{"formula": "ZnGa4SnSe8", "sg": "R3m", "xc": "ML-r2SCAN+rVV10", "stiffness coefficient c11 [GPa]": 88}